Machine-learning estimates, not calculations

Within surrogate HSE06, Sn at a site normally held by Zr immediately neighbouring the O_i defect in monoclinic ZrO2 (P21/c) is found to have a binding energy with the Fermi level at the host's own trapped hole's level of -0.02 eV.

The first-neighbour pair formed by substitutional Al on the B site and O on the N sublattice in BN (F-43m) was studied in estimated HSE06 (remark: shallow levels aren't counted), where its transition level above valence band (+1/-1) equals 4.87 eV.

Within ML-estimated HSE06, the Fe_Ga-Nb_Ga pair in β-Ga2O3 is found to have an equilibrium binding energy at the host's own trapped hole's level of -0.3 eV.

Within ML-estimated HSE06, F at a site normally held by O and S occupying one O site side by side in alpha-quartz SiO2 (P3221) (remark: shallow levels aren't counted) is found to have a ε(+1/-1) referenced to the valence band edge of 5.11 eV.

Within surrogate HSE06, As on Y's site next to Si on Y's site in bixbyite Y2O3 is found to have a binding energy, neutral complex from neutral partners of 1.64 eV.

A tin atom occupying an aluminum site beside lithium on the aluminum site in wurtzite AlN was studied in ML-estimated HSE06 (remark: shallow levels aren't counted), where its transition level for -1/-3 relative to the VBM equals 5.41 eV.

Within ML-HSE06, a Sr atom occupying a Hf site next to an extra, interstitial Cr atom in monoclinic HfO2 (P21/c) is found to have a binding energy (positive if they attract) (Sr_Hf(-2) + Cr_i(+1) → Sr_Hf–Cr_i(-1)) of 0.89 eV.

Cl(P) diffusing via V(P) in the +3 charge state in zinc-blende InP was studied in estimated r2SCAN, where its long-range migration barrier equals 2.21 eV.

A nearest-neighbor pair of Sb in place of one C atom and substitutional Al on the C sublattice in diamond (C) was studied in surrogate HSE06, where its energy gain upon Al_C(-1) + Sb_C(+1) → Al_C–Sb_C(0) equals -0.34 eV.

Within ML-r2SCAN, Te on interstitial sites with charge -2 in zircon, ZrSiO4 is found to have a kinetic barrier to long-range diffusion of 0.49 eV.

Mobile interstitial Cd [+2] in LaAlO3 (rhombohedral) was studied in ML-r2SCAN, where its rate-limiting migration barrier equals 1.15 eV.

A nearest-neighbor pair of a manganese interstitial and tellurium substituting for silicon in diamond cubic Si was studied in ML-predicted HSE06 (remark: shallow levels aren't counted), where its transition level above valence band (+2/+1) equals 0.3 eV.

A hydrogen interstitial beside indium substituting for zinc in zinc-blende ZnS was studied in ML-HSE06 (remark: shallow levels aren't counted), where its +2/0 charge-state transition energy above the VBM equals 1.55 eV.

A complex of the Al-on-Zr substitution and Be occupying one Hf site at nearest-neighbour separation in HfZrO4 (Pc) (an ordered alloy) was studied in surrogate HSE06, where its pair binding energy at total charge 0 equals 1.29 eV.

Within estimated r2SCAN, S in interstitial configuration with charge +2 in orthorhombic YF3 is found to have a migration barrier of 1.26 eV.

Within estimated HSE06, B on Zn's site next to interstitial N in wurtzite ZnO is found to have a binding energy (positive if they attract) (Fermi level at the conduction band's bottom) of 1.7 eV.

A lanthanum atom occupying a gallium site paired with phosphorus replacing a nitrogen atom in wurtzite GaN was studied in ML-HSE06, where its binding energy (positive if they attract) (La_Ga(+1) + P_N(+1) + 2 h⁺ → La_Ga–P_N(+4)) equals 0.77 eV.

The Ni_N–V_N complex in TiN (rock-salt) was studied in ML-predicted r2SCAN, where its migration enthalpy equals 3.34 eV.

Be occupying one Al site and one Li atom in place of a host Al atom on neighbouring sites in α-Al2O3 was studied in ML-HSE06, where its binding energy, neutral complex from neutral partners equals 0.93 eV.

Substitutional Se on the N site with Ag occupying one Si site as its nearest neighbour in β-Si3N4 was studied in ML-estimated HSE06 (remark: shallow levels aren't counted), where its 0/-1 ionization level above the VBM equals 1.75 eV.

Al on Mg's site next to Ti on Mg's site in MgO (Fm-3m) was studied in ML-predicted HSE06 (remark: shallow levels aren't counted), where its position of the +2/+1 level above the VBM equals 4.51 eV.

Al on Ge's site next to Ca on Ge's site in α-quartz GeO2 was studied in ML-estimated HSE06, where its neutral-state association energy equals 1.51 eV.

Within ML-estimated HSE06, Se on F's site next to W on Ca's site in fluorite CaF2 is found to have a binding energy of the +3 complex of -0.12 eV.

Within ML-estimated HSE06, one Cl atom in an interstitial position immediately neighbouring Mg occupying one La site in hexagonal La2O3 (remark: shallow levels aren't counted) is found to have a +1/0 thermodynamic level (from VBM) of 0.95 eV.

Within ML-estimated HSE06, the V_As-N_i pair in zinc-blende AlAs is found to have a binding energy in the neutral charge state of 2.81 eV.

Within ML-predicted HSE06, C on O's site next to Nb on In's site in bixbyite In2O3 (Ia-3) is found to have a defect-pair binding energy for C_O(+2) + Nb_In(+2) → C_O–Nb_In(+4) of -1.06 eV.

Within estimated HSE06, Hf migration by the vacancy mechanism in SiC (F-43m) (3C, on Si's site, paired with a vacancy of Si, charge +2) is found to have a migration barrier of 6.24 eV.

C on Si's site next to Zn on Si's site in SiGe, ordered as zinc blende (the real alloy is random) was studied in ML-HSE06, where its binding energy in the neutral charge state equals 0.21 eV.

Substitutional Ti on the In site paired with the Sr-on-Ga substitution at nearest-neighbour distance in In0.5Ga0.5As, with In and Ga in alternate (001) planes (the real alloy is mostly random) was studied in ML-predicted HSE06, where its energy gain upon Sr_Ga(-1) + Ti_In(+1) → Sr_Ga–Ti_In(0) equals 0.45 eV.

Ta-site Sc with an adjacent Ta vacancy in TaC (Fm-3m) (rock-salt) was studied in estimated r2SCAN, where its kinetic barrier to long-range diffusion equals 4.9 eV.

Within surrogate HSE06, La on the Mo site paired with an O atom at an interstitial site in molybdenite (MoS2) (P63/mmc) (remark: shallow levels aren't counted) is found to have a (+1/0) level measured from the valence band maximum of 0.2 eV.

Within ML-HSE06, O substituting for Se paired with a vacant Zn site in zinc-blende ZnSe (F-43m) is found to have a binding energy (positive if they attract) (between neutral defects) of 0.49 eV.